Machine-learning estimates, not calculations

- RuO2 (110) [P42/mnm]/GaN (100) [F-43m]: estimated r2SCAN+rVV10 (remark: this method failed a lab check: work of separation) work of separation 4.24 J/m²
- OsAl2 (001) [I4/mmm]/TiO2 (100) [P42/mnm]: estimated r2SCAN+rVV10 work of separation 1.74 J/m²
- HfMo2 (110) [Fd-3m]/C (110) [Fd-3m]: estimated r2SCAN+rVV10 (remark: this method failed a lab check: work of separation) work of separation 5.15 J/m²
- YbIn (111) [Pm-3m]/InTe (111) [Fm-3m]: estimated r2SCAN+rVV10 work of separation 1.48 J/m²
- FeNi3 (110) [Pm-3m]/IrO2 (100) [P42/mnm]: estimated r2SCAN+rVV10 work of separation 3.42 J/m²
- SrTiO3 (110) [Pm-3m]/Ba4Sb2O (101) [I4/mmm]: estimated r2SCAN+rVV10 work of separation 0.77 J/m²
- CuAlS2 (101) [I-42d]/InGaP2 (112) [P-4m2] [zincblende (110)]: estimated r2SCAN+rVV10 work of separation 0.95 J/m²
- ScCl3 (0001) [R-3]/Cs2TeCl6 (111) [Fm-3m]: estimated r2SCAN+rVV10 work of separation 0.18 J/m²